Estimates for ideal, clean interfaces

Ta4AlC3(0001) with a Pt3Si(10-1) overlayer was studied in ML-r2SCAN+rVV10, where its W_sep equals 4.56 J m-2.
SrSn(010) with a Cs(110) overlayer was studied in ML-r2SCAN+rVV10, where its W_sep equals 0.27 J m-2.
Within ML-r2SCAN+rVV10, NbPd3(112) with a K(110) overlayer is found to have a W_sep of 1.26 J m-2.
TiSi2(111) (Fddd) with a PdHg(101) overlayer was studied in ML-r2SCAN+rVV10, where its W_sep equals 2.08 J m-2.